Output of a DFT surrogate for real and hypothetical materials.

When amorphous Be0.7La0.3O1.15 on Ge is calculated with ML-r²SCAN with hybrid band edges (remark: a learned potential made the glass; this method failed a lab check), the conduction band lineup (insulator measured from the semiconductor) is 3.30 eV. We ran an ML model of the study of a defect (r²SCAN+rVV10, against HSE06's band edges) on the point defect Iᵢ in InZnAsTe (R3m) (remark: further charges may be stable) and found that its formation energy of the defect with the Fermi level at mid-gap, under growth conditions that favour it is 3.25 eV.